{"formula": "F6OW", "sg": "Cm", "xc": "ML-r²SCAN+U+rVV10", "formation energy [eV/atom]": -2.2}
{"formula": "AlNi2Y3", "sg": "P-4m2", "xc": "ML-r²SCAN", "formation energy [eV/atom]": -0.4}
{"formula": "CdO4Rb2Zn2", "sg": "C2/m", "xc": "ML-r²SCAN+rVV10", "formation energy [eV/atom]": -1.5}
{"formula": "HHfIr6Ti", "sg": "F-43m", "xc": "ML-r²SCAN", "formation energy [eV/atom]": -0.6}